These calculated values have been blurred a little, so none is exact

zinc-blende GaAs in F-43m, N on As's site next to interstitial H / approximate HSE06 / binding energy (positive if they attract) (between neutral defects): 0.9 eV
InGaZnO4 in P2/m, Mg on Zn's site next to interstitial H, an ordered alloy / approximate HSE06 / binding energy for Mg_Zn(0) + H_i(+1) → Mg_Zn–H_i(+1): 0.12 eV
4H-SiC, one C atom in place of a host Si atom next to the F_i defect / approximate HSE06 (remark: the host may rearrange around C_Si–F_i(0); C_Si–F_i can rearrange into a lower defect) / neutral binding energy: 0.59 eV
HfO2 in Pca21, 1NN complex of the Ti-on-Hf substitution with Si occupying one Hf site / approximate HSE06 / binding energy (positive if they attract) (Si_Hf(+1) + Ti_Hf(0) → Si_Hf–Ti_Hf(+1)): 0.18 eV
wurtzite GaN, single Ca atom replacing Ga immediately neighbouring interstitial F / approximate HSE06 (remark: Ca_Ga–F_i can rearrange into a lower defect; F_i can rearrange into a lower defect) / binding energy (positive if they attract) (Fermi level at the conduction band's bottom): 0.34 eV
quartz (SiO2) in P3221, Zr substituting for Si adjacent to C at a site normally held by Si / approximate HSE06 / transition level above valence band (+1/0): 1.44 eV
HfZrO4 in Pc, interstitial In in charge state +3, ordered ferroelectric / approximate r2SCAN (remark: r2SCAN's barrier changed by +0.40 eV from the smaller supercell to the larger, so it may not be converged in the cell's size) / migration barrier (along [1 0 0]): 2.44 eV
β-Ga2O3, nearest-neighbour pair of an extra H atom between lattice sites and C substituting for O / approximate HSE06 (remark: the host may rearrange around C_O(+2)) / energy lowering upon pairing, C_O(+2) + H_i(+1) → C_O–H_i(+3): 0.44 eV
diamond cubic Si in Fd-3m, Au_Si substitution next to a S atom occupying a Si site / approximate HSE06 / +1/0 level relative to the VBM: 0.76 eV
diamond, Al_C-P_C pair / approximate HSE06 / charge-neutral pair binding energy: 2.88 eV